Properties predicted by machine learning for materials that may not exist:

We ran ML-r2SCAN+rVV10 with HSE06 band edges on P-3m1 MgBe2N2(10-11) on Fm-3m GeTe(110), fit 2 and found that its CBM of the film relative to the substrate is 4.5 eV.

We ran ML-r2SCAN+rVV10 with HSE06 band edges on the α-SrTa$_2$O$_6$(001)/cubic Li$_2$AgSb(110) interface and found that its CBM of the film relative to the substrate is -0.8 eV.

We ran ML-r2SCAN+rVV10 with HSE06 band edges on the cubic ScPtSb(100)/cubic BaS(100) interface, lattice match 2 and found that its CBM of the film relative to the substrate is 0.5 eV.

When the tetragonal SnO(001)/tetragonal BaTe$_3$(001) interface is calculated with ML-r2SCAN+rVV10 with HSE06 band edges, the CBM of the film relative to the substrate is 0.1 eV.